Estimates, from a fitted model

For each compound: ML-estimated workfunction [eV]; ML-estimated modulus of compression [GPa]
ScNi8NO8 = 5.10 188
Mg-Sn-Pt compound Mg1.6Sn0.4Pt2 = 4.26 142
SnPbSe2 (tin lead selenide) = 4.64 48.2
ScPSe4 = 5.27 27.5
K2PtC4O2N4 (P2_1/c) = 4.54 15.7
Co0.33Ni0.67Al2O4 (cobalt nickel aluminum oxide) = 5.13 217
Dy0.75Tm0.25C0.99 (Fm-3m) = 2.81 118
La0.59Sr0.41B6 (lanthanum strontium boride) = 2.59 171
Ba0.61Tm0.39B6 (barium thulium boride) = 2.79 163
Mg2C (magnesium carbide) = 3.80 98
TiAl4C4 (titanium aluminum carbide) = 3.73 181
Zn0.85Mn0.15Te (zinc manganese telluride) = 5.06 46.4
BaTiCo2Ge2C = 2.89 102
Cd-Hg compound Cd0.6Hg0.4 = 4.08 44.3
Hf0.94Zr0.06C (hafnium zirconium carbide) (Fm-3m) = 4.19 241
KS2 = 3.94 16.0